Machine-learning estimates, not calculations

surrogate r2SCAN+rVV10 predicts that rutile-type IrO₂ (110) with a tetragonal YSi₂ (001) overlayer has an interface separation energy of 3.42 J m⁻².
surrogate r2SCAN+rVV10 gives Pm-3m YPd3(100) on R-3m NaYS2(10-14) (remark: this method failed a lab check: work of separation) an interface separation energy of 1.57 J m⁻².
surrogate r2SCAN+rVV10 gives anti-ThCr2Si2-type La₂BiO₂ (103) with a hexagonal CrSb (10-10) overlayer an interface separation energy of 0.77 J m⁻².
surrogate r2SCAN+rVV10 gives ε-GaSe (0001) with a hexagonal PdTe (0001) overlayer (remark: this method failed a lab check: work of separation) an interface separation energy of 0.31 J m⁻².